These calculated values have been blurred a little, so none is exact

orthorhombic hafnium(IV) oxide (No. 29), interstitial Cu (Cu_i) diffusion, polar orthorhombic, charge state +2, unpaired electrons: 1 by approximate DFT (r2SCAN) => migration energy along [0 0 1] 1.58 eV